According to ML-r²SCAN, Ba3CaZn3 in #63 has an unscreened Drude ħω_p of 2.2 eV.
At the ML-r²SCAN+U shifted to the HSE06 gap level, LaPdMgIrO6 in #7 shows an ideal solar cell efficiency η (thickness L = 0.5 μm, direct absorption) of 31 %.
At the ML-r²SCAN+rVV10 level, amorphous Y48Ta46B6 oxide (remark: a learned potential made the glass) shows an avg. CN of cations of 6.2.
At the ML-r²SCAN+rVV10 level, CuZn2GaSe4 in #121 (absolute temperature 300 K) shows a κph ∥ c of 10 W m⁻¹ K⁻¹.